Estimates from a network trained on simulations for materials that may not exist (not simulated directly)

We ran ML-DFT-r2SCAN on KMgIO6 [P312] and found that its maximum polar-mode LO frequency ωLO is 770 cm-1.

We ran ML-DFT-r2SCAN on rhombohedral Sr6YGa(LuO3)6 [R-3, no. 148] and found that its maximum polar-mode LO frequency ωLO is 645 cm-1.

We ran ML-r²SCAN+U and HSE06 on rhombohedral TaRh2MoO6 [R3, no. 146] and found that its maximum polar-mode LO frequency ωLO is 725 cm-1.

We ran ML-DFT-r2SCAN on orthorhombic CsPO2Cl2 [Pnma, no. 62] and found that its maximum polar-mode LO frequency ωLO is 1259 cm-1.

We ran ML-DFT-r2SCAN on monoclinic NdIn3S6 [P21/m, no. 11] and found that its maximum polar-mode LO frequency ωLO is 346 cm-1.

We ran ML-DFT-r2SCAN on monoclinic Li4(OH)3I [P21/m, no. 11] and found that its maximum polar-mode LO frequency ωLO is 3768 cm-1.

When Ac2HfGeTe3Se4 [P42/mcm] is calculated with ML-r²SCAN+rVV10 and r²SCAN, the maximum polar-mode LO frequency ωLO is 273 cm-1.

We ran ML-PBEsol+U on tetragonal SrNi2O4 [I41/a, no. 88] and found that its maximum polar-mode LO frequency ωLO is 678 cm-1.

We ran ML-DFT-r2SCAN on monoclinic NdSbO4 [C2/c, no. 15] and found that its maximum polar-mode LO frequency ωLO is 743 cm-1.

When trigonal SrNiO2 [P3121, no. 152] is calculated with ML-DFT-r2SCAN, the maximum polar-mode LO frequency ωLO is 673 cm-1.

When monoclinic ZnNiVO4 [C2/m, no. 12] is calculated with ML-r²SCAN+U and HSE06, the maximum polar-mode LO frequency ωLO is 760 cm-1.

We ran ML-r²SCAN+rVV10 and r²SCAN on monoclinic Zn3Te2Se [Cc, no. 9] and found that its maximum polar-mode LO frequency ωLO is 227 cm-1.

We ran ML-r²SCAN+U and HSE06 on triclinic HfTi7BeCu7O24 [P-1, no. 2] and found that its maximum polar-mode LO frequency ωLO is 909 cm-1.

When BaAgScSe3 [P21/m] is calculated with ML-DFT-r2SCAN, the maximum polar-mode LO frequency ωLO is 266 cm-1.

When monoclinic Ag2Hg3F8 [C2/m, no. 12] is calculated with ML-r²SCAN and HSE06, the maximum polar-mode LO frequency ωLO is 412 cm-1.

We ran ML-DFT-r2SCAN on trigonal KLuMo2O8 [P-3m1, no. 164] and found that its maximum polar-mode LO frequency ωLO is 999 cm-1.

We ran ML-r²SCAN and r²SCAN+rVV10 on monoclinic Bi7SbAs8S24 [P21/m, no. 11] and found that its maximum polar-mode LO frequency ωLO is 374 cm-1.

We ran ML-r²SCAN and r²SCAN+rVV10 on rhombohedral RuSe2 [R3m, no. 160] and found that its maximum polar-mode LO frequency ωLO is 319 cm-1.

When monoclinic Na2Mg8Ga2Sb2O17 [C2, no. 5] is calculated with ML-DFT-r2SCAN, the maximum polar-mode LO frequency ωLO is 756 cm-1.

We ran ML-r²SCAN+rVV10 and r²SCAN on orthorhombic KCoSe2 [Pnma, no. 62] and found that its maximum polar-mode LO frequency ωLO is 306 cm-1.

When hexagonal ordered TlIn0.75Al0.25S2 [P63/mmc, no. 194] is calculated with ML-DFT-r2SCAN, the maximum polar-mode LO frequency ωLO is 370 cm-1.

We ran ML-DFT-r2SCAN on monoclinic La3Er9P4S32 [C2/m, no. 12] and found that its maximum polar-mode LO frequency ωLO is 617 cm-1.

We ran ML-DFT-r2SCAN on rhombohedral Ca2Sn(IO3)6 [R-3, no. 148] and found that its maximum polar-mode LO frequency ωLO is 815 cm-1.

We ran ML-DFT-r2SCAN on triclinic Bi2Ti3O9 [P-1, no. 2] and found that its maximum polar-mode LO frequency ωLO is 879 cm-1.